crystal, symmetry, theory, result
Rb2AgSbSe4, Pnn2, ML-r2SCAN+rVV10, m_h 1.05 m₀
Cd2 I6 Mn1, "C2/m, monoclinic", ML-r2SCAN+rVV10, m_h 1.33 m₀
Cl1 Ga1 H1 P1, "P-3m1, trigonal", "ML-r2SCAN+rVV10, without spin-orbit coupling, averaged at 300 K, over all directions", ⟨m_h*⟩ 0.90 m₀
Ti2BiSbO8, Cmmm, ML-DFT-r2SCAN, m_h 1.21 m₀
La1 S6 Y3, "P2₁/m, monoclinic", ML-DFT-r2SCAN, m_h 0.80 m₀
Ca6 P5 S19 Sb1, "R3, rhombohedral", ML-r2SCAN+rVV10, m_h 5.6 m₀
Cl1 Na1 O2, "Cmcm, orthorhombic", ML-DFT-r2SCAN, m_h 2.40 m₀
O16 P4 Sb3 V1, "Pm, monoclinic", ML-r2SCAN+U, m_h 2.41 m₀
Li2PbTeO6, C2, ML-r2SCAN+rVV10, m_h 4.3 m₀
Rb2Pu2Ge4O13, P-1, ML-DFT-r2SCAN, m_h 18.3 m₀
C₈H₄Cl₆, "C2/c, monoclinic", ML-r2SCAN+rVV10, m_h 4.8 m₀
La2SnTaN5, P212121, ML-DFT-r2SCAN, m_h 2.16 m₀
HfTiV4Mo2O20, P1, ML-DFT-r2SCAN, m_h 6.8 m₀
Ag1 F6 K3, "P2₁/c, monoclinic", ML-DFT-r2SCAN, m_h 24.4 m₀
Eu1 Lu1 O14 P4 Rb2, "P-1, triclinic", ML-DFT-r2SCAN, m_h 19.0 m₀
O8 P2 Ti1 Y1, "C2, monoclinic", ML-r2SCAN+U, m_h 26.8 m₀
Mg1 O6 W1 Zr1, "P4₂nm, tetragonal", ML-DFT-r2SCAN, m_h 2.18 m₀
Ge1 Sb4 Sn1 Zn2, "I-4, tetragonal", ML-DFT-r2SCAN, m_h 0.254 m₀
C1 Li2 S3, "P6₃/mmc, hexagonal", ML-DFT-r2SCAN, m_h 1.07 m₀
Na4 Np1 O5, "I4/m, tetragonal", ML-DFT-r2SCAN, m_h 45 m₀
Al2 P3 Rb2 S3 Y1, "C2/m, monoclinic", ML-DFT-r2SCAN, m_h 0.93 m₀
Bi1 F2 Mg1 P2 S8 V1, "P-1, triclinic", ML-r2SCAN+U, m_h 6.3 m₀
O10 Sn1 Ti4, "Cmmm, orthorhombic", ML-DFT-r2SCAN, m_h 1.72 m₀
Be1 Na1 P1, "P6₃/mmc, hexagonal", ML-DFT-r2SCAN, m_h 0.51 m₀